{"formula": "Ag3GaO", "sg": "Cmcm", "xc": "ML-LDA", "compression modulus [GPa]": 125}